* ordered SbTe0.5Se1.5 (10-2) surface (P1), from the bulk band edges: ML-r2SCAN+rVV10 ionization potential 5.12 eV
* α2-Ti3Al(0001) on cubic GaAs(110): ML-r2SCAN+rVV10 (remark: this method failed a lab check) work of separation 2.46 J/m²